ML estimates for possibly hypothetical materials

Crystal & Functional & Remark & Result \\
\hline
ZnIn$_{2}$Se$_{4}$ (100)/WSe$_{2}$ (0001) interface & ML-r²SCAN+rVV10 with HSE06 band edges & - & valence band offset of ZnIn$_{2}$Se$_{4}$ with respect to WSe$_{2}$ -1.68 eV \\
P63mc InN(11-20) on Pnna SnWO4(010) & ML-r²SCAN+rVV10 with HSE06 band edges & - & valence band offset of InN with respect to SnWO$_{4}$ -0.17 eV \\
ZnSe (100)/rhombohedral GeTe (11$\bar{2}$0) interface & ML-r²SCAN+rVV10 with HSE06 band edges & - & valence band offset of ZnSe with respect to GeTe -0.98 eV \\
P63/mmc Na3P(0001) on P3121 GaAsO4(0001) & ML-r²SCAN+rVV10 with HSE06 band edges & - & valence band offset of Na$_{3}$P with respect to GaAsO$_{4}$ 4.12 eV \\
SiO$_{2}$ (101) (P4$_{1}$2$_{1}$2)/Ba$_{3}$Nb$_{2}$O$_{8}$ (01$\bar{1}$2) interface, lattice match 2 & ML-r²SCAN+rVV10 with HSE06 band edges & - & valence band offset of SiO$_{2}$ with respect to Ba$_{3}$Nb$_{2}$O$_{8}$ -1.35 eV \\
Fm-3m MgS(100) on R-3m B6P(0001) & ML-r²SCAN+rVV10 with HSE06 band edges & - & valence band offset of MgS with respect to B$_{6}$P -1.51 eV \\
CdCN$_{2}$ (01$\bar{1}$2)/Ge (111) interface & ML-r²SCAN+rVV10 with HSE06 band edges & - & valence band offset of CdCN$_{2}$ with respect to Ge -1.73 eV \\
ZrSe$_{2}$ (0001)/Al$_{5}$C$_{3}$N (0001) interface & ML-r²SCAN+rVV10 with HSE06 band edges & - & valence band offset of ZrSe$_{2}$ with respect to Al$_{5}$C$_{3}$N -0.11 eV \\
Sr$_{2}$ZnN$_{2}$ (110)/SrWO$_{4}$ (112) interface & ML-r²SCAN+rVV10 with HSE06 band edges & - & valence band offset of Sr$_{2}$ZnN$_{2}$ with respect to SrWO$_{4}$ 3.64 eV \\
GaAs (110)/CdZnS$_{2}$ (100) (P$\bar{4}$m2) [zincblende (110)] interface & ML-r²SCAN+rVV10 with HSE06 band edges & - & valence band offset of GaAs with respect to CdZnS$_{2}$ 1.43 eV \\
P-62m SrP(10-10) on Pcca BiGaO3(001) & ML-r²SCAN+rVV10 with HSE06 band edges & - & valence band offset of SrP with respect to BiGaO$_{3}$ 2.11 eV \\
La$_{2}$SiO$_{5}$ (100)/cubic ZrO$_{2}$ (110) interface & ML-r²SCAN+rVV10 with HSE06 band edges & - & valence band offset of La$_{2}$SiO$_{5}$ with respect to ZrO$_{2}$ -0.49 eV \\
Pca21 Bi2MoO6(100) on Pnma Ca2SiO4(010), fit 2 & ML-r²SCAN+rVV10 with HSE06 band edges & - & valence band offset of Bi$_{2}$MoO$_{6}$ with respect to Ca$_{2}$SiO$_{4}$ 0.15 eV \\
Sr$_{2}$NBr (10$\bar{1}$4)/RbSmS$_{2}$ (11$\bar{2}$0) interface, lattice match 2 & ML-r²SCAN+rVV10 with HSE06 band edges & 4f levels left out & valence band offset of Sr$_{2}$NBr with respect to RbSmS$_{2}$ 0.82 eV \\
F-43m CdS(100) on C2/m In2Ge2O7(111), fit 2 & ML-r²SCAN+rVV10 with HSE06 band edges & - & valence band offset of CdS with respect to In$_{2}$Ge$_{2}$O$_{7}$ 1.76 eV \\
PtGeSe (010)/KAs (001) interface & ML-r²SCAN+rVV10 with HSE06 band edges & - & valence band offset of PtGeSe with respect to KAs -0.49 eV \\